Surrogate-model predictions for possibly hypothetical materials (not simulated directly)

formula	symmetry	case	functional	remark	result
melt-quenched amorphous Si–La–Ti–Zr–O (19.6 at.% Si, 9.8 at.% La, 4.5 at.% Ti, 1 at.% Zr and 65 at.% O)	-	-	ML-r²SCAN+rVV10	a learned potential made the glass	mass per unit volume 3.91 g/cm³
amorphous Ti69Hf24Zr7 oxide	-	-	ML-r²SCAN+rVV10	a learned potential made the glass	E<sub>form</sub> -3.44 eV/atom
Mo(110) on V-ended VB2(0001) (aluminium diboride structure)	-	-	ML-r²SCAN+rVV10	this method failed a lab check	interface separation energy 5.78 J/m^2
orthorhombic ordered LaSb<sub>0.25</sub>As<sub>0.75</sub>	Pmmm	(021) facet	ML-r²SCAN+rVV10	-	surface energy 0.84 J/m^2
tetragonal OsTl<sub>2</sub>I<sub>6</sub>	I4/mmm	-	ML-r²SCAN+rVV10	-	electron band mass 1.84 m₀
monoclinic CsSb<sub>5</sub>S<sub>8</sub>	Cm	-	ML-r²SCAN+rVV10	without LO-TO splitting	maximum zone-center phonon frequency (no LO-TO splitting) 349 cm-1
rhombohedral LuBO<sub>3</sub>	R-3c	F-for-O substitution	ML-r²SCAN with HSE06 band edges	further charges may be stable	(0/+1) defect level above the top of the valence band 5.24 eV
orthorhombic Al<sub>3</sub>Ga<sub>2</sub>AgIr<sub>6</sub>	Immm	(013) facet	ML-r²SCAN	-	E<sub>ads</sub> of NH<sub>3</sub> (r2SCAN) -1.13 eV
hexagonal GaNbEu	P6<sub>3</sub>/mmc	-	ML-r²SCAN	-	predicted band gap 0.00 eV
orthorhombic BeSiN<sub>2</sub>	Pmc2<sub>1</sub>	temperature: 300	ML-r²SCAN	-	Tr(κ<sub>L</sub>)/3 of the isotopically pure material at 300 K (BTE, r2SCAN functional) 225 W m⁻¹ K⁻¹
monoclinic Ti<sub>3</sub>MnSb<sub>2</sub>	Cm	(010) facet	ML-r²SCAN	-	surface energy 1.08 J/m^2
PbTiO3/Ba0.5Pb0.5TiO3 on GdScO3(001)	-	-	an ML model of a dielectric-dependent hybrid + SOC	this method failed a lab check	ΔE<sub>c</sub> (Ba<sub>0.5</sub>Pb<sub>0.5</sub>TiO<sub>3</sub> relative to PbTiO<sub>3</sub>) -0.09 eV
melt-quenched amorphous Al–Si–O–N (20.3 at.% Al, 20.3 at.% Si, 35.6 at.% O and 23.7 at.% N)	-	-	ML-r²SCAN	a learned potential made the glass	E<sub>form</sub> -2.19 eV/atom
BaSnO<sub>3</sub>/LaLuO<sub>3</sub> heterostructure, pseudomorphic on Sr<sub>0.5</sub>Pb<sub>0.5</sub>ZrO<sub>3</sub>(001)	-	-	an ML model of a dielectric-dependent hybrid + SOC	this method failed a lab check	ΔE<sub>v</sub> (BaSnO<sub>3</sub> relative to LaLuO<sub>3</sub>) -0.87 eV
orthorhombic Rh<sub>3</sub>Al<sub>11</sub>Y<sub>8</sub>O<sub>33</sub>	P2<sub>1</sub>2<sub>1</sub>2<sub>1</sub>	-	ML-r²SCAN	-	hole mass 12.6 m₀
tetragonal Ga<sub>2</sub>MgS<sub>4</sub>	I-4	-	ML-r²SCANh	without LO-TO splitting	maximum zone-center phonon frequency (no LO-TO splitting) 383 cm-1
orthorhombic ordered Ac<sub>2</sub>In<sub>0.75</sub>Ga<sub>0.25</sub>N<sub>3</sub>	Pnma	(011) facet, from the bulk band edges	ML-HSE06	-	IP 3.26 eV
crystalline Sc gate electrode on a-Al<sub>2</sub>O<sub>3</sub>	-	-	ML-r²SCAN	a learned potential made the glass; this method failed a lab check	Φ<sub>m</sub>,eff 3.35 eV
orthorhombic GaSbS<sub>4</sub>	I222	-	ML-r²SCAN+rVV10	-	hole mass 1.78 m₀
cubic Pd<sub>2</sub>Nd<sub>2</sub>O<sub>7</sub>	Fd-3m	-	ML-r²SCAN, quasi-harmonic to first order	-	average linear CTE at 300 K (r2SCAN) 7.3 ×10⁻⁶ K⁻¹
B3CuRh6Sr2	P2/c	-	ML-r²SCAN	-	ΔE<sub>f</sub> -0.48 eV/atom
monoclinic Ga<sub>8</sub>Ag<sub>2</sub>Pd<sub>3</sub>	P2/m	-	ML-r²SCAN	-	room-temperature resistivity 21.9 micro-ohm cm
Ti2MoPd	Fm-3m	-	ML-r²SCAN	-	ω<sub>p</sub> 3.49 eV
MgGa<sub>2</sub>O<sub>4</sub>(001)–Au(111) interface	-	-	ML-r²SCAN+rVV10	this method failed a lab check	interface separation energy 0.73 J/m^2